LiSr2PaS5 (Cmc21), (001) surface, from the bulk band edges | ML-hybrid DFT (HSE06) | ionisation energy 5.8 eV
Pa₃Sb₃Te₈S₄(20-1) surface (C2/m, monoclinic), from the bulk band edges | ML-r²SCAN+rVV10 | ionisation energy 5.3 eV